Estimated by a model fitted to DFT

formula; theory; remark; work of separation [J m⁻²]
P6/mmm FeSn(10-10) on P42/mnm TaO2(110); ML-estimated r²SCAN+rVV10; -; 1.2
Ca(001)/Mo-terminated SrMoO3(001) interface; ML-estimated r²SCAN+rVV10; this method has passed no lab check, and failed one on pairs that react; 1.8
YAg(100) deposited on Zr(10-10); ML-estimated r²SCAN+rVV10; -; 2.7
In(110) deposited on Mo2B(211); ML-estimated r²SCAN+rVV10; -; 2.6